Surrogate-model predictions

According to estimated r2SCAN+rVV10, the In (101) [I4/mmm]/GaAs (100) [F4̄3m] interface (remark: this method failed a lab check: work of separation) has a work of separation of 1.2 J/m².
At the estimated r2SCAN+rVV10 level, the FePt (100) [P4/mmm]/V₃S (110) [I4̄2m] interface shows a work of separation of 4 J/m².
At the estimated r2SCAN+rVV10 level, the Na (100) [Im3̄m]/Pd (100) [Fm3̄m] interface shows a work of separation of 1.9 J/m².
According to estimated r2SCAN+rVV10, the ScB₂ (0001) [P6/mmm]/LaRu₂ (100) [Fd3̄m] interface has a work of separation of 5.1 J/m².
At the estimated r2SCAN+rVV10 level, the MoO₂ (001) [P4₂/mnm]/Nb₃Al₂C (100) [P4₁32] interface shows a work of separation of 3.2 J/m².
According to estimated r2SCAN+rVV10, P6/mmm NbAu2(10-11) on P6/mmm NbB2(10-11) has a work of separation of 3.2 J/m².
At the estimated r2SCAN+rVV10 level, Cmc21 WP2(111) on P6/mmm MgB2(10-10) shows a work of separation of 3 J/m².
At the estimated r2SCAN+rVV10 level, the CdAs₂ (100) [I4₁22]/InTaO₄ (010) [P2/c] interface shows a work of separation of 0.8 J/m².
According to estimated r2SCAN+rVV10, the MgB₂ (101̄1) [P6/mmm]/ZrNi₃ (101̄0) [P6₃/mmc] interface has a work of separation of 3.8 J/m².
According to estimated r2SCAN+rVV10, the Ag₃Sn (001) [Pmmn]/Mo₂B (101) [I4/mcm] interface has a work of separation of 2.8 J/m².
According to estimated r2SCAN+rVV10, the Dy (101̄0) [P6₃/mmc]/Th₃N₄ (0001) [R3̄m] interface (remark: this method failed a lab check: work of separation) has a work of separation of 1.9 J/m².
At the estimated r2SCAN+rVV10 level, the Rh (001)–Sr-terminated SrMoO₃ (001) interface (remark: this method has passed no lab check, and failed one on pairs that react) shows a work of separation of 1.7 J/m².
According to estimated r2SCAN+rVV10, the Co (110) [Fm3̄m]/BaPd (010) [Cmcm] interface has a work of separation of 1.7 J/m².
According to estimated r2SCAN+rVV10, the CoSi₂ (110) [Fm3̄m]/VP (101̄0) [P6₃/mmc] interface has a work of separation of 2.9 J/m².
According to estimated r2SCAN+rVV10, the Ge₂As₂Te₅ (0001) [P3̄m1]/ZnTe (111)A [F4̄3m] interface has a work of separation of 0.3 J/m².
At the estimated r2SCAN+rVV10 level, the La (111) [Fm3̄m]/HfSiO₄ (101) [I4₁/amd] interface (remark: this method failed a lab check: work of separation) shows a work of separation of 1.8 J/m².
According to estimated r2SCAN+rVV10, the V₃Ge (100) [Pm3̄n]/KH (110) [Fm3̄m] interface (remark: this method failed a lab check: work of separation) has a work of separation of 1.1 J/m².
At the estimated r2SCAN+rVV10 level, the Bi₄Se₃ (0001) [R3̄m]/KF (100) [Fm3̄m] interface (remark: this method failed a lab check: work of separation) shows a work of separation of 0.2 J/m².
At the estimated r2SCAN+rVV10 level, the Rh (110) [Fm3̄m]/SrF₂ (110) [Fm3̄m] interface (remark: this method failed a lab check: work of separation) shows a work of separation of 0.7 J/m².
According to estimated r2SCAN+rVV10, Pnma Pt2Ge3(100) on I4/mmm Rb2HgO2(001) (remark: this method failed a lab check: work of separation) has a work of separation of 0.5 J/m².
According to estimated r2SCAN+rVV10, the NiSb₂ (010) [Pnnm]/CdCN₂ (011̄2) [R3̄m] interface (remark: this method failed a lab check: work of separation) has a work of separation of 0.5 J/m².
According to estimated r2SCAN+rVV10, the Ir (100) [Fm3̄m]/VB₂ (101̄2) [P6/mmm] interface has a work of separation of 5.7 J/m².
At the estimated r2SCAN+rVV10 level, the Sc₂C (0001) [P3̄m1]/Hf₅Si₃ (0001) [P6₃/mcm] interface shows a work of separation of 2.8 J/m².
At the estimated r2SCAN+rVV10 level, Pm-3m ScRh3(110) on I4/mcm Mo5Si3(110) shows a work of separation of 4.7 J/m².